Surrogate-model predictions

estimated HSE06 hybrid DFT predicts that carbon-vacancy-assisted migration of carbon-site arsenic in 4H-SiC (q=+1) has a migration barrier of 4.27 eV.